Neural-network predictions for materials that may not exist (not calculations).

[ML-r2SCAN+D3] non-crystalline S55Si32Ge13 (remark: a learned potential made the glass): predicted electronic band gap ignoring tail states = 2.3 eV
[ML-DFT-r2SCAN] Pd12Mg3Y (space group P4/mmm, no. 123), neutral palladium vacancy, Pd-rich: defect formation enthalpy ΔHf = 1.0 eV
[ML-DFT-r2SCAN] LaMgKS3 (space group Cmcm, no. 63): heat of formation = -1.9 eV per atom
[ML-r2SCAN+U+rVV10 and HSE06] PbSn2In3Nb3S12F6 (space group P-1, no. 2): static dielectric constant ε0 = 20
[ML-DFT-r2SCAN] Cr4Pb3O14 (space group R-3m, no. 166): predicted band gap Eg = 0.6 eV
[ML-DFT-r2SCAN] Nb2Y3As3(041) surface (space group Cmcm, no. 63): E_surf = 1.3 J m-2
[ML-r2SCAN+U] VTaLi4O6 (space group C2, no. 5), neutral oxygen vacancy, O-rich: defect formation enthalpy ΔHf = 6.2 eV
[ML-DFT-r2SCAN] crystalline WYC2 on amorphous ZrO2 (remark: a learned potential made the glass): work of separation W_sep without relaxation = 2.9 J m-2
[ML-r2SCAN+rVV10] Na7BaHSe2O3 (space group R3m, no. 160): predicted band gap Eg = 2.3 eV
[ML-DFT-HSE06] AlF4 (space group R-3c), (10-11) surface, from the bulk band edges: ionization energy = 12.1 eV
[ML-r2SCAN+rVV10] Bi2Te3 monolayer/ZrSiS: ideal work of separation (unrelaxed) = 0.3 J m-2
[ML-r2SCAN+rVV10] non-crystalline GeO2-K2O-P2O5 (15.1 mol% K2O and 10.7 mol% P2O5, balance GeO2) (remark: a learned potential made the glass): formation energy relative to the pure elements = -2.0 eV per atom